Properties predicted by machine learning (not calculations)

K₇O₂IBr₂ (space group I4/mmm) by ML-r2SCAN + spin-orbit coupling -> r2SCAN gap with the coupling 1.4 eV
CuNbBa₃PoCl₃F₈ (space group R3̄) by ML-r2SCAN + spin-orbit coupling -> r2SCAN gap with the coupling 1.0 eV
Ba2Zn2BrN2Cl (space group P1) by ML-r2SCAN + spin-orbit coupling -> r2SCAN gap with the coupling 1.8 eV
C13H10Br2ClNO (space group P-1) by ML-r2SCAN + spin-orbit coupling -> r2SCAN gap with the coupling 2.8 eV
LaMgScS4 (space group Imma) by ML-r2SCAN + spin-orbit coupling -> r2SCAN gap with the coupling 2.0 eV
Y₂Ba₂S₅ (space group Cmcm) by ML-r2SCAN + spin-orbit coupling -> r2SCAN gap with the coupling 1.9 eV
FeAg2SiSe4 (space group I-42m) by ML-r2SCAN + spin-orbit coupling -> r2SCAN gap with the coupling 0.7 eV
ordered KSnSb₀.₅As₀.₅ (space group P3m1) by ML-r2SCAN + spin-orbit coupling -> r2SCAN gap with the coupling 0.2 eV
BaTiF₆ (barium fluorotitanate) (space group Fm3̄m) by ML-r2SCAN + spin-orbit coupling -> r2SCAN gap with the coupling 5.5 eV
KCu2IBrCl (space group P21/m) by ML-r2SCAN + spin-orbit coupling -> r2SCAN gap with the coupling 2.3 eV
MgBaSiSe₄ (space group P2₁/m) by ML-r2SCAN + spin-orbit coupling -> r2SCAN gap with the coupling 2.3 eV
YCaTlCl₆ (space group P3̄1c) by ML-r2SCAN + spin-orbit coupling -> r2SCAN gap with the coupling 4.4 eV
Ge₂H₃₅N₂₆OF₁₃ (space group P1̄) by ML-r2SCAN + spin-orbit coupling -> r2SCAN gap with the coupling 4.5 eV
Ba₃(AsO₄)₂ (tribarium diarsenate) (space group R3̄m) by ML-r2SCAN + spin-orbit coupling -> r2SCAN gap with the coupling 5.2 eV
Rb2TlRh3F12 (space group R-3m) by ML-r2SCAN + spin-orbit coupling -> r2SCAN gap with the coupling 1.3 eV
Zn₃Li₄F₁₀ (space group C2/c) by ML-r2SCAN + spin-orbit coupling -> r2SCAN gap with the coupling 5.4 eV
ordered FrK₀.₅Li₀.₅Te (space group Cmcm) by ML-r2SCAN + spin-orbit coupling -> r2SCAN gap with the coupling 2.2 eV
InSb₃S₆ (space group P2₁/m) by ML-r2SCAN + spin-orbit coupling -> r2SCAN gap with the coupling 1.3 eV
PdLi₄GeO₆ (space group C2) by ML-r2SCAN + spin-orbit coupling -> r2SCAN gap with the coupling 2.4 eV
C14Cl8F6N2 (space group P21/c) by ML-r2SCAN + spin-orbit coupling -> r2SCAN gap with the coupling 3.3 eV
Ba5Nd3F19 (space group R3m) by ML-r2SCAN + spin-orbit coupling (remark: 4f levels left out) -> r2SCAN gap with the coupling 7.2 eV
Si₆H₆Au₂N₄Sn (space group C2/c) by ML-r2SCAN + spin-orbit coupling -> r2SCAN gap with the coupling 1.5 eV
HgCsAsS₃ (space group P2₁/c) by ML-r2SCAN + spin-orbit coupling -> r2SCAN gap with the coupling 2.3 eV
GaBa₂KO₄ (space group P1̄) by ML-r2SCAN + spin-orbit coupling -> r2SCAN gap with the coupling 3.9 eV
C6H4BCl3O2Sb (space group C2/m) by ML-r2SCAN + spin-orbit coupling -> r2SCAN gap with the coupling 2.4 eV
Ga₂Cr₆AlNa₃O₂₄ (space group C2/m) by ML-r2SCAN + spin-orbit coupling -> r2SCAN gap with the coupling 2.6 eV
C₄H₁₀Br₂N₆O₄Zn (space group P2₁/c) by ML-r2SCAN + spin-orbit coupling -> r2SCAN gap with the coupling 4.6 eV
HfHTeF (space group R3m) by ML-r2SCAN + spin-orbit coupling -> r2SCAN gap with the coupling 1.6 eV
Na₃LuIn₂O₆ (space group P2₁) by ML-r2SCAN + spin-orbit coupling -> r2SCAN gap with the coupling 2.8 eV
TiZnCa₂O₅ (space group Pnma) by ML-r2SCAN + spin-orbit coupling -> r2SCAN gap with the coupling 2.7 eV
Ba₃Te₂O₉ (space group P6₃/mmc) by ML-r2SCAN + spin-orbit coupling -> r2SCAN gap with the coupling 3.4 eV
Al₄SrS₇ (space group Pmn2₁) by ML-r2SCAN + spin-orbit coupling -> r2SCAN gap with the coupling 3.8 eV